{"compound": "LiInS2", "space_group": "Fd-3m", "system": "(100) surface", "method": "ML-DFT-r2SCAN", "surface energy [J/m²]": 0.40}
{"compound": "Zr3Br", "space_group": "Pm-3m, No. 221", "system": "(110) facet", "method": "ML-DFT-r2SCAN", "surface energy [J/m²]": 1.12}
{"compound": "FePdSc2", "space_group": "P2_1/m, No. 11", "system": "(112) facet", "method": "ML-DFT-r2SCAN", "surface energy [J/m²]": 1.39}
{"compound": "Nb3Mg5N8", "space_group": "R-3m, No. 166", "system": "(0001) facet", "method": "ML-DFT-r2SCAN", "surface energy [J/m²]": 1.95}
{"compound": "Hf2ScN", "space_group": "P2_1/m, No. 11", "system": "(001) facet", "method": "ML-r2SCAN+rVV10", "surface energy [J/m²]": 2.02}
{"compound": "In3AsS3", "space_group": "R3c, No. 161", "system": "(11-20) facet", "method": "ML-DFT-r2SCAN", "surface energy [J/m²]": 0.47}
{"compound": "TiLi3NaTeSe3", "space_group": "P2_12_12_1, No. 19", "system": "(001) facet", "method": "ML-r2SCAN+rVV10", "surface energy [J/m²]": 0.34}
{"compound": "Sb2AsS", "space_group": "R-3m, No. 166", "system": "(11-20) facet", "method": "ML-r2SCAN+rVV10", "surface energy [J/m²]": 0.27}